Surrogate-model predictions

{"compound": "cubic CaSe(100)/tetragonal K2MgH4(001) junction", "method": "surrogate r2SCAN+rVV10", "work of separation [J/m²]": 0.54}
{"compound": "antiperovskite Ti3AlN(111)/orthorhombic YGe3(001) junction", "method": "surrogate r2SCAN+rVV10", "work of separation [J/m²]": 2.86}
{"compound": "hexagonal SrAg5(11-21)/monoclinic AlGa3N4(010) [wurtzite (11-20)] junction", "method": "surrogate r2SCAN+rVV10", "remark": "this method failed a lab check: work of separation", "work of separation [J/m²]": 1.44}
{"compound": "rhombohedral Ba2NF(10-14)/trigonal MgAl2C2(0001) junction", "method": "surrogate r2SCAN+rVV10", "work of separation [J/m²]": 0.91}
{"compound": "film of Tl(0001) on Co2Si-type Ni2Si(100)", "method": "surrogate r2SCAN+rVV10", "remark": "this method has passed no lab check, and failed one on pairs that react", "work of separation [J/m²]": 1.73}
{"compound": "Pm-3m HfRu(100) on C2/m In2Si2O7(010)", "method": "surrogate r2SCAN+rVV10", "remark": "this method failed a lab check: work of separation", "work of separation [J/m²]": 3.34}
{"compound": "monoclinic NbSb2(10-1)/CsCl-type TmTl(100) junction", "method": "surrogate r2SCAN+rVV10", "work of separation [J/m²]": 2.41}
{"compound": "trigonal Ti2O(01-11)/B2 YAg(100) junction", "method": "surrogate r2SCAN+rVV10", "work of separation [J/m²]": 2.29}
{"compound": "tetragonal MnIr(110)/AuCu3-type TmIn3(110) junction", "method": "surrogate r2SCAN+rVV10", "work of separation [J/m²]": 3.07}
{"compound": "film of Ag(001) on anti-anatase-type Mo2N(101)", "method": "surrogate r2SCAN+rVV10", "remark": "this method has passed no lab check, and failed one on pairs that react", "work of separation [J/m²]": 2.14}
{"compound": "bcc Cs(110)/cubic TiC(100) junction", "method": "surrogate r2SCAN+rVV10", "work of separation [J/m²]": 0.62}
{"compound": "tetragonal Cs2HgO2(110)/cubic CsCl(100) junction", "method": "surrogate r2SCAN+rVV10", "work of separation [J/m²]": 0.24}
{"compound": "cubic V3Sn(110)/tetragonal Nb4O5(100) junction", "method": "surrogate r2SCAN+rVV10", "work of separation [J/m²]": 4.89}
{"compound": "trigonal Sm2O2S(01-11)/cubic LaN(100) junction", "method": "surrogate r2SCAN+rVV10", "work of separation [J/m²]": 0.99}
{"compound": "orthorhombic SrNbO3(010)/body-centered tetragonal In(101) junction", "method": "surrogate r2SCAN+rVV10", "work of separation [J/m²]": 1.16}
{"compound": "cubic Laves phase PrPt2(111)/α-SnWO4(010) junction", "method": "surrogate r2SCAN+rVV10", "remark": "this method failed a lab check: work of separation", "work of separation [J/m²]": 2.64}
{"compound": "Al(001) on SrMoO3(110) (cubic perovskite structure)", "method": "surrogate r2SCAN+rVV10", "remark": "this method has passed no lab check, and failed one on pairs that react", "work of separation [J/m²]": 1.96}
{"compound": "Fm-3m TiC(100) on P4/mmm MnAl(201)", "method": "surrogate r2SCAN+rVV10", "work of separation [J/m²]": 2.68}
{"compound": "fcc Rh(111)/D03 LaMg3(111) junction", "method": "surrogate r2SCAN+rVV10", "work of separation [J/m²]": 3.9}
{"compound": "tetragonal Hf3Te2(001)/cubic ZnS(110) junction", "method": "surrogate r2SCAN+rVV10", "remark": "this method failed a lab check: work of separation", "work of separation [J/m²]": 0.34}
{"compound": "monoclinic NbAs2(10-1)/hexagonal MoC(11-20) junction", "method": "surrogate r2SCAN+rVV10", "work of separation [J/m²]": 2.22}
{"compound": "P63/mmc Ti2AlN(10-10) on I4/mcm Co2B(110)", "method": "surrogate r2SCAN+rVV10", "work of separation [J/m²]": 3.06}
{"compound": "Fm-3m Co(111) on Cmcm Ca3VN3(010)", "method": "surrogate r2SCAN+rVV10", "remark": "this method failed a lab check: work of separation", "work of separation [J/m²]": 1.32}
{"compound": "tetragonal HfH2(101)/tetragonal GeO2(100) junction", "method": "surrogate r2SCAN+rVV10", "remark": "this method failed a lab check: work of separation", "work of separation [J/m²]": 2.34}
{"compound": "Pm-3m CuAu3(110) on Pnma Cr3C(010)", "method": "surrogate r2SCAN+rVV10", "work of separation [J/m²]": 4.26}
{"compound": "film of Zr(0001) on C40-type TaSi2(10−11)", "method": "surrogate r2SCAN+rVV10", "remark": "this method has passed no lab check, and failed one on pairs that react", "work of separation [J/m²]": 3.84}
{"compound": "MoSi2-type TaNi2(112)/tetragonal NbP(103) junction", "method": "surrogate r2SCAN+rVV10", "work of separation [J/m²]": 3.93}
{"compound": "rhombohedral ScCl3(0001)/rhombohedral RbNdO2(0001) junction", "method": "surrogate r2SCAN+rVV10", "work of separation [J/m²]": 0.25}
{"compound": "orthorhombic YSi(001)/hexagonal Sc5Ge3(10-10) junction", "method": "surrogate r2SCAN+rVV10", "work of separation [J/m²]": 2.17}
{"compound": "α-Pt2Si(101)/4H-CdBr2(0001) [4H polytype] junction", "method": "surrogate r2SCAN+rVV10", "remark": "this method failed a lab check: work of separation", "work of separation [J/m²]": 0.5}
{"compound": "cubic LaNi2(110)/cubic Y2O3(110) junction", "method": "surrogate r2SCAN+rVV10", "remark": "this method failed a lab check: work of separation", "work of separation [J/m²]": 1.75}
{"compound": "hexagonal Nb3S4(10-10)/monoclinic Pb2O3(10-1) junction", "method": "surrogate r2SCAN+rVV10", "remark": "this method failed a lab check: work of separation", "work of separation [J/m²]": 2.75}